Learned estimates of DFT results for real and hypothetical materials (not calculations)

- Pt2Ag5Au5 (C2/m), Au and Pt on each other's sites, charge: 0: ML-DFT (r2SCAN) energy required to interchange two atoms on nearby lattice sites -0.1 eV
- orthorhombic InSn$_{2}$AlCu$_{2}$Li$_{4}$S$_{10}$ (P222$_{1}$): ML-DD-r2SCANH with spin-orbit coupling predicted E$_{gap}$ 2.5 eV
- junction between Hg$_{0.5625}$Cd$_{0.4375}$S$_{0.125}$Se$_{0.875}$ and In$_{0.75}$Al$_{0.25}$As$_{0.9375}$Sb$_{0.0625}$, coherently strained to (110)-oriented CdS: ML-HSE06 + SOC (remark: this method failed a lab check) E$_{c}$(In$_{0.75}$Al$_{0.25}$As$_{0.9375}$Sb$_{0.0625}$) - E$_{c}$(Hg$_{0.5625}$Cd$_{0.4375}$S$_{0.125}$Se$_{0.875}$) 0.7 eV
- CaMnO$_{3}$(100) on Li$_{2}$Se(110): ML-r2SCAN+rVV10 (remark: this method failed a lab check) work per unit area to separate the interface into two free surfaces 1.4 J m-2